{"formula": "CaCu3", "sg": "Pm-3m", "xc": "ML-r²SCAN", "longitudinal wave velocity [km/s]": 4.25}